| compound | symmetry | functional | refractive index at 589 nm for light polarized along c |
|---|---|---|---|
| SrScTaGe2CO11 | No. 3 | ML-r²SCAN shifted to the HSE06 gap with spin–orbit coupling | 1.8 |
| CsFr2MnO4 | No. 121 | ML-r²SCAN+U shifted to the HSE06 gap | 1.9 |
| NaCuUSe3 | No. 62 | ML-r²SCAN shifted to the HSE06 gap | 3.0 |
| CaSeO4 (calcium selenate) | No. 13 | ML-r²SCAN shifted to the HSE06 gap | 1.8 |
| ordered DyBi2Br0.75Cl0.25O4 | No. 2 | ML-r²SCAN shifted to the HSE06 gap | 2.3 |
| Sr2BiSbO6 | No. 12 | ML-r²SCAN shifted to the HSE06 gap | 2.2 |
| CeThN3H | No. 156 | ML-r²SCAN shifted to the HSE06 gap | 3.1 |
| LiPtF3 | No. 71 | ML-r²SCAN shifted to the HSE06 gap | 1.8 |